Formula & Theory & Remark & Separation work [J m-2] \\
\hline
Rh (111)/MoO$_2$ (010) (tugarinovite structure) & ML-r2SCAN+rVV10 & this method failed a lab check & 1.8 \\